Machine-learning estimates, not calculations

ML-predicted r2SCAN+rVV10 run on hexagonal close-packed Os(0001)/B2 SmRh(100) finished: work of separation = 4.45 J/m²